Estimates for ideal, clean interfaces

ML-estimated r²SCAN+rVV10 predicts that a film of Pm-3m HoRh(111) on P6_3/mmc MoTe2(0001) (remark: this method failed a lab check: work of separation) has a work of separation (WoS) of 1.32 J/m². ML-estimated r²SCAN+rVV10 gives a film of P4_2/mnm MnO2(101) on Pnma BaI2(001) a work of separation (WoS) of 0.59 J/m².